ML-r²SCAN gives the (10-17) surface of BaRh12B6 [R-3m] an average surface stress (f$_{xx}$ + f$_{yy}$)/2 (positive in tension) of 1.76 N/m.
ML-r²SCAN predicts that Ca$_{2}$Ni$_{3}$CoGa$_{4}$ [P-4m2, no. 115] has a bare conduction-electron plasma energy E$_{p}$ of 3.68 eV.
ML-r²SCAN predicts that BaMg$_{15}$Si$_{4}$Ge [Imma, no. 74] has an imaginary relative permittivity (2nk) at 633 nm of 32.4.
ML-HSE gives KAgZrBr$_{6}$ [P-31c, no. 163] an estimated E$_{g}$^dir (with SOC) of 3.26 eV.